According to ML-r2SCAN, orthorhombic NbNiAu (space group Cmcm, no. 63) has a bulk modulus −V(∂P/∂V) of 203 GPa.
According to ML-r2SCAN, hexagonal Cu3In2Sn (space group P6/mmm, no. 191) has a bulk modulus −V(∂P/∂V) of 86 GPa.
At the ML-r2SCAN level, tetragonal La2Pt4InAl3 (space group P-4m2, no. 115) shows a bulk modulus −V(∂P/∂V) of 119 GPa.
According to ML-r2SCAN, tetragonal TiIr5Si (space group P4/mmm, no. 123) has a bulk modulus −V(∂P/∂V) of 300 GPa.
At the ML-r2SCAN level, tetragonal Ti5Cr4Al (space group P4/mmm, no. 123) shows a bulk modulus −V(∂P/∂V) of 114 GPa.
At the ML-r2SCAN level, tetragonal Sc2MnAuC (space group P4/mmm, no. 123) shows a bulk modulus −V(∂P/∂V) of 119 GPa.
At the ML-r2SCAN level, orthorhombic Ba4In7GaAg4Ge4 (space group Pmmn, no. 59) shows a bulk modulus −V(∂P/∂V) of 49 GPa.
According to ML-r2SCAN, monoclinic CdGa2SiO6 (space group C2/c, no. 15) has a bulk modulus −V(∂P/∂V) of 76 GPa.
According to ML-r2SCAN, tetragonal La10Zn7In2Pt (space group P4/mmm, no. 123) has a bulk modulus −V(∂P/∂V) of 52 GPa.
According to ML-r2SCAN, Mg4CdSn5 (space group P4/mmm) has a bulk modulus −V(∂P/∂V) of 49 GPa.
At the ML-r2SCAN level, monoclinic Cs2PbTa6Br18 (space group P21/c, no. 14) shows a bulk modulus −V(∂P/∂V) of 22 GPa.
According to ML-r2SCAN, tetragonal TmPt7Ge2 (space group I4/mmm, no. 139) has a bulk modulus −V(∂P/∂V) of 199 GPa.
According to ML-r²SCAN+U, ScMoO2 (space group P2/c) has a bulk modulus −V(∂P/∂V) of 157 GPa.
According to ML-r2SCAN, orthorhombic Nb3Zn2Cu2 (space group Cmmm, no. 65) has a bulk modulus −V(∂P/∂V) of 155 GPa.
According to ML-r2SCAN, monoclinic Mn4NbAlPd18 (space group P21/m, no. 11) has a bulk modulus −V(∂P/∂V) of 173 GPa.
According to ML-r²SCAN+rVV10, triclinic K4Ga2Se5 (space group P-1, no. 2) has a bulk modulus −V(∂P/∂V) of 20 GPa.